Compound	Space group	Theory	Remark	Estimated band gap [eV]
CoGaGe2	P4/nmm	ML-HSE	-	0.00
Co2MgS3	P21/m	ML-HSE	-	1.80
CsK3Si4N4O4	P212121	ML-HSE	-	4.80
Zr2H4CdIN5	P21/c	ML-HSE	-	3.06
CsCdScSe3	P21/m	ML-HSE	-	2.55
TbSbO4	C2/c	ML-DD-r2SCANH	4f levels left out	5.44
TlCa3Mn2O8	P4/nmm	ML-HSE	-	0.00
Ge15RuS8Se8	P1	ML-HSE	-	1.42
NiMnPd	Cmme	ML-HSE	-	0.00
Cs2Cd6Hg3Te6H2Br6	Cm	ML-G0W0 with spin-orbit coupling	-	2.35
LaSbO4	C2/c	ML-GW (G0W0@r2SCAN)	-	5.02
Li2ZnBr4	Fd-3m	ML-DD-r2SCANH with spin-orbit coupling	-	5.75
CsRb2BAs2	C2/c	ML-HSE	-	2.14
AlTa2O6	P42/mnm	ML-HSE	-	1.31
Bi4IrO9	R-3c	ML-HSE	-	0.98
BaY2Mg3O7	Pbcm	ML-HSE	-	5.11
Mg3Cd5SbN	P3m1	ML-HSE	-	0.00
Li2Al2W3TeO16	P1	ML-HSE	-	4.20
KMnS2	P-1	ML-HSE	-	1.93
PaTaTe10	Cmcm	ML-HSE	-	0.00
Mg5SbN5	C2/m	ML-HSE	-	2.43
N-phase NaNbO3	-	ML-DD-RSH-CAM with spin-orbit coupling	-	5.45
TlAuPuS3	Cmcm	ML-HSE	-	0.99
K4LaNp3Ni3Se20	P-3m1	ML-HSE	-	0.85